Estimates from a network trained on simulations for materials that may not exist:

The (10-10) surface of gold nickel antimonide Au2NiSb (P-6m2, No. 187) was studied in ML-BEEF-vdW, on RPBE's structures, where its BEEF-vdW adsorption energy of CO equals -1.0 eV. a film of CoAl(110) on SrO-terminated cubic perovskite-type SrTiO3(001) was studied in ML-r²SCAN+rVV10 (remark: this method failed a lab check), where its reversible work per unit area to separate the interface into two free surfaces equals 0.9 J/m². a ZnTe(110) (F-43m)/LiAlGe(110) (F-43m) heterostructure was studied in ML-r²SCAN+rVV10 with HSE06 band edges, where its Ev(ZnTe) - Ev(LiAlGe) equals -1.1 eV. Zr3Fe5C3 (P4/nmm) was studied in ML-DFT-r2SCAN, where its incompressibility equals 175 GPa. Within ML-DFT-PBEsol, Zr4Ti4Zn6PdRh (P3m1, No. 156) is found to have a room-temperature resistivity of 176 μΩ·cm. SrSb5Se6 (C2/m, No. 12) was studied in ML-r²SCAN+rVV10, where its plasma frequency ωp equals 3.2 eV. The (10-1) surface of Ti10P6SeO (P1, No. 1) was studied in ML-DFT-r2SCAN, where its specific surface energy equals 1.5 J/m². Within ML-DFT-r2SCAN, AgPt7 (P-6m2) is found to have an incompressibility of 244 GPa. Na3Hf2C2N9 (P-1, No. 2) was studied in ML-DFT-r2SCAN, where its shear modulus equals 28 GPa. Within ML-r²SCAN+U, the platinum vanadium fluoride PtVF5 (Immm, No. 71) is found to have a mh* of 1.7 m0. Within ML-r²SCAN with HSE06's shift, amorphous Hf76Al13Ti11 oxide (remark: a learned potential made the glass; this method failed a lab check) is found to have an estimated optical gap E_opt from Tauc extrapolation of 4.4 eV. Within ML-r²SCAN+rVV10 with HSE06 band edges, TiN(100) (Fm-3m) on top of PbBi2S4(001) (Pnma) (remark: this method failed a lab check) is found to have a Schottky barrier to the conduction band of -0.6 eV.